Estimated by a model fitted to DFT

Si replacing a C atom next to an extra, interstitial Be atom in diamond was studied in estimated HSE06, where its binding energy of the complex formed via Si_C(0) + Be_i(0) → Si_C–Be_i(0) equals 0.08 eV. P on S's site next to Se on S's site in tungstenite (WS2) (P63/mmc) was studied in ML-estimated HSE06, where its binding energy with pair and constituents neutral equals -0.05 eV. One O atom in place of a host N atom adjacent to As substituting for Si in sinoite (Si2N2O) was studied in surrogate HSE06 (remark: shallow levels aren't counted), where its 0/-2 ionization level above the VBM equals 5.14 eV. Within ML-predicted HSE06, P on interstitial sites with charge +5 in SiO2 (α-quartz) is found to have a diffusion barrier of 1.93 eV. Within estimated HSE06, C on Si's site next to N on O's site in hafnon, HfSiO4 is found to have a fixed-charge binding energy for C_Si(+1) + N_O(+2) → C_Si–N_O(+3) of 3.2 eV. Tantalum on the aluminum site beside a gallium atom occupying an aluminum site in wurtzite AlN (P63mc) was studied in ML-HSE06, where its binding energy of the pair in charge state -2 equals 0.19 eV. Within ML-estimated HSE06, Fe at an interstitial site in the first coordination shell of Mo occupying one Si site in silicon (remark: shallow levels aren't counted) is found to have a thermodynamic charge transition level (+1/0) from the valence band of 0.82 eV. The nearest-neighbour configuration of Ag occupying one Hf site and the W-on-Hf substitution in monoclinic HfO2 was studied in surrogate HSE06 (remark: shallow levels aren't counted), where its ε(0/-1) − E_V equals 1.57 eV. Within estimated HSE06, a nearest-neighbor pair of a Na_i interstitial and an extra, interstitial H atom in rutile SnO2 (P42/mnm) is found to have a binding energy (positive if they attract) (H_i(+1) + Na_i(+1) → H_i–Na_i(+2)) of -0.23 eV. Within surrogate HSE06, W substituting for B directly beside a single Ga atom replacing B in cubic BN (remark: shallow levels aren't counted) is found to have a (+2/+1) level measured from the valence band maximum of 2.54 eV. Within ML-predicted HSE06, Be occupying one Mg site in the first coordination shell of Sc at a site normally held by Mg in MgO (Fm-3m) (remark: shallow levels aren't counted) is found to have a E(+1/0) − E_VBM of 5.82 eV. Ga_Ge bound to a nearest-neighbour Ge vacancy in charge state -5 in GeO2 (rutile) was studied in surrogate HSE06, where its hopping barrier for long-range diffusion equals 2.53 eV. Within surrogate HSE06, Ti at a W site paired with interstitial F in 2H-WSe2 (P63/mmc) is found to have a binding energy of the neutral pair of 0.34 eV. Au on Si's site next to interstitial O in 4H-SiC (P63mc) was studied in ML-HSE06, where its binding energy of the complex formed via Au_Si(-3) + O_i(0) → Au_Si–O_i(-3) equals 0.49 eV. Within estimated HSE06, the first-neighbour pair formed by C at a site normally held by N and Ag occupying one Si site in beta-Si3N4 (P63/m) is found to have an energy gain upon Ag_Si(-2) + C_N(-1) → Ag_Si–C_N(-3) of -0.36 eV. Within estimated HSE06, Hf at a site normally held by Ga next to F at a site normally held by N in wurtzite GaN is found to have a neutral binding energy of 0.52 eV. Cu substituting for In next to As substituting for O in bixbyite In2O3 was studied in ML-predicted HSE06 (remark: shallow levels aren't counted), where its transition level below conduction band (+4/+3) equals 1.78 eV. A complex of Ba at a Zr site and Ca substituting for Zr in monoclinic ZrO2 (P21/c) was studied in ML-predicted HSE06, where its binding energy (positive if they attract) (Fermi level at the conduction band's bottom) equals -0.45 eV. A complex of B replacing a La atom and Sr substituting for La in hexagonal La2O3 was studied in ML-predicted HSE06 (remark: shallow levels aren't counted), where its ε(+1/0) − E_V equals 0.86 eV. The nearest-neighbour configuration of the B_Hf substitutional defect and one Si atom in place of a host Hf atom in Hf0.5Zr0.5O2 in hafnia's polar orthorhombic form, with Hf and Zr in alternate (001) planes was studied in ML-HSE06 (remark: shallow levels aren't counted), where its ε(+1/0) above the valence band maximum equals 1.02 eV. Within ML-HSE06, La in place of one Mo atom paired with substitutional Sn on the Mo sublattice in molybdenite (MoS2) (P63/mmc) (remark: shallow levels aren't counted) is found to have a transition level above valence band (-2/-3) of 1.27 eV. The first-neighbour pair formed by the Be-on-Al substitution and Cl at a site normally held by O in θ-Al2O3 (C2/m) was studied in ML-estimated HSE06, where its binding energy when E_F lies at the valence band's top equals 0.74 eV. Within ML-predicted HSE06, C on O's site next to S on O's site in litharge-type SnO (remark: shallow levels aren't counted) is found to have a CBM-referenced depth of ε(+1/0) of 0.42 eV. Ni_N with a neighbouring V_N in TaN (P-6m2) (WC-type) was studied in ML-predicted r2SCAN, where its migration barrier equals 4.67 eV.